Surrogate-model predictions for materials that may not exist (not calculations).

[ML-r2SCAN+rVV10] P63/mmc Pt2Si3(10-10) on P-3m1 NiTe2(0001), fit 2 (remark: this method failed a lab check): work per unit area to separate the interface into two free surfaces = 1.0 J/m²
[ML-r2SCAN+rVV10] tetragonal BaCu₂O₂(001)/cubic ZnGa₂O₄(100) (remark: this method failed a lab check): work per unit area to separate the interface into two free surfaces = 1.9 J/m²
[ML-r2SCAN+rVV10] tetragonal Hf₃Si₂(111)/cubic YNiBi(110), fit 2 (remark: this method failed a lab check): work per unit area to separate the interface into two free surfaces = 2.6 J/m²
[ML-r2SCAN+rVV10] Pm-3m HoMg(110) on Pmc21 InGaN2(100) [wurtzite (11-20)] (remark: this method failed a lab check): work per unit area to separate the interface into two free surfaces = 2.9 J/m²
[ML-r2SCAN+rVV10] orthorhombic FeB(110)/trigonal Ce₂N₂Se(011̄1) (remark: this method failed a lab check): work per unit area to separate the interface into two free surfaces = 2.0 J/m²
[ML-r2SCAN+rVV10] Fm-3m Rb2S(111) on I4/mcm KInTe2(100) (remark: this method failed a lab check): work per unit area to separate the interface into two free surfaces = 0.1 J/m²
[ML-r2SCAN+rVV10] fcc Pt(110)/rhombohedral Bi₂Te₃(0001) (remark: this method failed a lab check): work per unit area to separate the interface into two free surfaces = 2.1 J/m²
[ML-r2SCAN+rVV10] hexagonal Ti₂GaC(0001)/cubic NaCl(100) (remark: this method failed a lab check): work per unit area to separate the interface into two free surfaces = 0.7 J/m²
[ML-r2SCAN+rVV10] P21/c ZrO2(11-1) on R-3m TlBiS2(01-12) (remark: this method failed a lab check): work per unit area to separate the interface into two free surfaces = 0.6 J/m²
[ML-r2SCAN+rVV10] Fm-3m LiI(100) on Fm-3m TiN(100), fit 2 (remark: this method failed a lab check): work per unit area to separate the interface into two free surfaces = 0.5 J/m²
[ML-r2SCAN+rVV10] cubic ErSb(100)/rhombohedral SbI₃(011̄2) (remark: this method failed a lab check): work per unit area to separate the interface into two free surfaces = 0.5 J/m²
[ML-r2SCAN+rVV10] cubic In₂O₃(100)/tetragonal CuGaSe₂(110) (remark: this method failed a lab check): work per unit area to separate the interface into two free surfaces = 1.2 J/m²
[ML-r2SCAN+rVV10] orthorhombic Zr₃AlN(021)/hexagonal WSe₂(0001) (remark: this method failed a lab check): work per unit area to separate the interface into two free surfaces = 1.2 J/m²
[ML-r2SCAN+rVV10] Fm-3m KBr(100) on F-43m BeS(110) (remark: this method failed a lab check): work per unit area to separate the interface into two free surfaces = 0.2 J/m²
[ML-r2SCAN+rVV10] defect chalcopyrite ZnIn₂Se₄(001)/tetragonal Nb₃Si₂(111) (remark: this method failed a lab check): work per unit area to separate the interface into two free surfaces = 2.2 J/m²
[ML-r2SCAN+rVV10] cubic Pd₃Sn(100)/A15 Nb₃Au(100) (remark: this method failed a lab check): work per unit area to separate the interface into two free surfaces = 4.6 J/m²
[ML-r2SCAN+rVV10] hexagonal TaSi₂(0001)/cubic YPd₃(110), fit 3 (remark: this method failed a lab check): work per unit area to separate the interface into two free surfaces = 3.9 J/m²
[ML-r2SCAN+rVV10] hexagonal AuSn(101̄0)/cubic TaN(100) (remark: this method failed a lab check): work per unit area to separate the interface into two free surfaces = 1.4 J/m²
[ML-r2SCAN+rVV10] orthorhombic KNbO₃(010)/orthorhombic Cs₂Se₃(010) (remark: this method failed a lab check): work per unit area to separate the interface into two free surfaces = 0.5 J/m²
[ML-r2SCAN+rVV10] orthorhombic PdSi(101)/hexagonal MoSe₂(0001) (remark: this method failed a lab check): work per unit area to separate the interface into two free surfaces = 0.7 J/m²
[ML-r2SCAN+rVV10] Pnnm OsP2(010) on I4/mmm HfH2(101) (remark: this method failed a lab check): work per unit area to separate the interface into two free surfaces = 2.5 J/m²
[ML-r2SCAN+rVV10] marcasite-type CuSe₂(001)/monoclinic Cu₂SiS₃(010) (remark: this method failed a lab check): work per unit area to separate the interface into two free surfaces = 0.6 J/m²
[ML-r2SCAN+rVV10] tetragonal AgAlSe₂(110)/cubic BN(110) (remark: this method failed a lab check): work per unit area to separate the interface into two free surfaces = 0.4 J/m²
[ML-r2SCAN+rVV10] P63/mmc MoTe2(0001) on P4mm BaTiO3(210) (remark: this method failed a lab check): work per unit area to separate the interface into two free surfaces = 0.4 J/m²